Calculated results with some random noise added

With approximate HSE06, we obtain for the C_O-Cu_i complex in monoclinic HfO2 (remark: a level of C_O–Cu_i may be missing) a binding energy, neutral complex from neutral partners of 3.84 eV.

Calculations on a vacant O site paired with the Al_Ge substitutional defect at nearest-neighbour distance in tetragonal GeO2 with approximate HSE06 yield a pair binding energy (Al_Ge(-1) + v_O(+2) → Al_Ge–v_O(+1)) of 1.06 eV.

With approximate HSE06, we obtain for Ga occupying one Si site paired with one Ga atom in place of a host Si atom at nearest-neighbour distance in silicon a charge-neutral pair binding energy of 1.1 eV.

Calculations on a vacant gallium site beside zirconium substituting for gallium in β-Ga2O3 with approximate HSE06 (remark: Zr_Ga–v_Ga can rearrange into a lower defect; v_Ga can rearrange into a lower defect) yield a binding energy (positive if they attract) (Zr_Ga(+1) + v_Ga(-3) → Zr_Ga–v_Ga(-2)) of 1.32 eV.

Calculations on the C_N-V_B pair in h-BN [P63/mmc] with approximate HSE06 (remark: C_N–v_B(0) can rearrange into a lower defect; C_N–v_B can rearrange into a lower defect; v_B can rearrange into a lower defect) yield a binding energy, neutral complex from neutral partners of 2.79 eV.

With approximate HSE06, we obtain for the P_C-C_i complex in 4H-SiC [P63mc] a complex binding energy, P_C(+1) + C_i(0) → P_C–C_i(+1) of 0.48 eV.

With approximate HSE06, we obtain for B at a site normally held by Si and substitutional Mg on the Si site side by side in alpha-quartz SiO2 [P3221] a binding energy (positive if they attract) (B_Si(-1) + Mg_Si(-1) → B_Si–Mg_Si(-2)) of 0.49 eV.

Calculations on In at a site normally held by Sn in the first coordination shell of the In_Sn substitutional defect in rutile SnO2 with approximate HSE06 yield a charge-conserving binding energy for In_Sn(0) + In_Sn(+1) → In_Sn–In_Sn(+1) of -0.03 eV.

Calculations on the Ge-on-Y substitution immediately neighbouring a vacancy left by a missing O atom in bixbyite Y2O3 with approximate HSE06 yield a fixed-charge binding energy for Ge_Y(+1) + v_O(0) → Ge_Y–v_O(+1) of 2.7 eV.

With approximate HSE06, we obtain for the nearest-neighbour pair of La on the Zr sublattice and Sc on the Hf sublattice in Hf0.5Zr0.5O2 in hafnia's polar orthorhombic form, with Hf and Zr in alternate (001) planes a binding energy associated with La_Zr(-1) + Sc_Hf(-1) → La_Zr–Sc_Hf(-2) of -0.79 eV.

Calculations on substitutional Ga on the Zr site and Si at a site normally held by Zr side by side in monoclinic ZrO2 [P21/c] with approximate HSE06 (remark: some electrons of Ga_Zr–Si_Zr(-3) may be the host's own; the host may rearrange around Ga_Zr–Si_Zr(-3); some electrons of Si_Zr(-2) may be the host's own) yield a pair binding energy for a Fermi level at the conduction band's bottom of 0.05 eV.

With approximate HSE06, we obtain for the La_Al-Zn_Al pair in alpha-Al2O3 [R-3c] a charge-neutral pair binding energy of 1.24 eV.

With approximate HSE06, we obtain for Ca occupying one Ga site in the first coordination shell of P substituting for N in wurtzite GaN [P63mc] (remark: Ca_Ga–P_N can rearrange into a lower defect) a binding energy in the neutral charge state of 0.19 eV.

With approximate HSE06, we obtain for substitutional Ge on the Al sublattice paired with an Y_Al substitution in wurtzite AlN (remark: the host may rearrange around Ge_Al–Y_Al(-1)) an energy released by the reaction Ge_Al(-1) + Y_Al(0) → Ge_Al–Y_Al(-1) of 0.16 eV.

Calculations on the nearest-neighbour configuration of Zr on the In sublattice and Mo on the In sublattice in bixbyite In2O3 [Ia-3] with approximate HSE06 yield a Fermi-level-dependent binding energy at the conduction band's bottom of -0.39 eV.

With approximate HSE06, we obtain for a complex of a vacancy on the Mg site and the O vacancy in rock-salt MgO a complex binding energy, v_Mg(-2) + v_O(0) → v_Mg–v_O(-2) of 0.95 eV.